{"compound": "Cd3Fe2Cu4Si3NiS15(20-21) slab", "space_group": "P63/mmc", "method": "ML-DFT-r2SCAN", "E_vac − E_VBM [eV]": 5.45}
{"compound": "Y8CdBi5Te4As", "space_group": "R-3m", "method": "ML-r2SCAN+rVV10", "estimated band-gap energy [eV]": 0.00}